Estimates, from a fitted model

# ML-estimated longitudinal sound speed [km/sec]; ML-estimated point of fusion [kelvin]; ML-estimated formation enthalpy [eV/atom]; ML-estimated highest phonon frequency [cm⁻¹]; ML-estimated total thermal conductivity [W/m·K]
KSbBrCl3 is 2.6, 522, -1.3, 280, 0.466
Ta3Ge2 (space group P4/mbm) is 4.9, 2377, -0.38, 290, 9.7
Mn0.02Ho0.98 is 3.1, 1590, -0.06, 140, 8.5
Si4Na2.5Ag7.5O13 is 4.5, 1161, -1.8, 990, 0.96
KOs2Cl9 is 2.5, 516, -0.9, 420, 1.04
Ag2SnNi3Se6 (space group Fmmm) is 3.6, 1012, -0.34, 250, 0.74
YSbMg (space group F-43m) is 4.7, 1737, -0.8, 250, 13.8
As2DyPd4 is 4.3, 1399, -0.78, 240, 7.8
KLi2Sb (space group Fm-3m) is 3.9, 1039, -0.65, 290, 2.64
Zr5MoC6 is 8, 3220, -0.9, 680, 17.7
Mg2PdO4 is 7.1, 1802, -2.0, 660, 8.2
Ba0.9Sn0.1SO4 is 4.2, 1244, -2.4, 1200, 1.92
BaHf(GeO3)3 is 5.5, 1845, -2.6, 930, 2.30
Ho2Kr is 2.9, 1280, -0.69, 150, 9.3
GeMo2 is 6.0, 2094, -0.16, 320, 13.5
Mo0.74Yb0.26 is 4.7, 1895, 0.02, 280, 26.2